# Machine-learning estimates for possibly hypothetical materials (not calculations)

MoCl3 (space group R-3m, #166) (at 300 kelvin) was studied in ML-r2SCAN+rVV10, where its lattice thermal conductivity without isotope scattering equals 3 W m-1 K-1.
CaPbMgI6 (space group P312) was studied in ML-hybrid DFT (HSE06), where its estimated E_gap equals 3.8 eV.
Within ML-DFT (r2SCAN), FrUVO6(111) (space group P21, #4) (from the bulk band edges) is found to have an E_vac − E_VBM of 6.9 eV.
The (10-11) surface of ZrTi2Ni9 (space group R-3m) was studied in ML-DFT (r2SCAN), where its WF equals 4.4 eV.